| Compound | Space group | Functional | Result |
|---|---|---|---|
| AsHf3Te2 | P-62m, No. 189 | ML-r²SCAN | net magnetic moment 0.000 μB/atom |
| Ca2NiO3PSc | I-42m, No. 121 | ML-r²SCAN | density 3.88 g/cm³ |